Output of a DFT surrogate for possibly hypothetical materials (not simulated directly).

Crystal, Theory, Remark, Hole barrier from the first layer into the second [eV]
"In0.5Ga0.5As–In0.75Al0.25As heterointerface, coherently strained to (001)-oriented InAs", ML-HSE06 with spin–orbit coupling, this method failed a lab check, 0.22
"MgS0.5625Se0.4375–Si0.78125Ge0.21875 heterointerface, coherently strained to (001)-oriented GaAs", ML-HSE06 with spin–orbit coupling, this method failed a lab check, -1.99
Al0.125Ga0.875As0.8125Sb0.1875/In0.375Al0.5Ga0.125As on InP(001), ML-HSE06 with spin–orbit coupling, this method failed a lab check, 0.46
ZnSe0.4375Te0.5625/In0.6875Al0.3125P on GaAs(001), ML-HSE06 with spin–orbit coupling, this method failed a lab check, 0.49
Si0.8125Ge0.1875/Si0.375Ge0.625 on Si0.25Ge0.75(001), ML-HSE06 with spin–orbit coupling, this method failed a lab check, -0.22
"In0.125Al0.875As0.5Sb0.5–In0.5625Al0.4375P heterointerface, coherently strained to (110)-oriented InP", ML-HSE06 with spin–orbit coupling, this method failed a lab check, 0.65
"In0.1875Ga0.8125As0.6875Sb0.3125–Zn0.5625Mg0.4375Se heterointerface, coherently strained to (001)-oriented InP", ML-HSE06 with spin–orbit coupling, this method failed a lab check, 1.56
CdS/In0.0625Al0.375Ga0.5625As on GaAs(001), ML-HSE06 with spin–orbit coupling, this method failed a lab check, -1.22